Learned estimates of DFT results for real and hypothetical materials (not first-principles results)

Th3La6N10 (P2/m) by ML-DFT-r2SCAN -> incompressibility 126 GPa